Estimated by a model fitted to DFT

## 4H-carborundum (#186), diffusion of silicon-site zirconium via silicon vacancies, +4 charge state
ML-estimated HSE06 results
migration barrier: 4.43 eV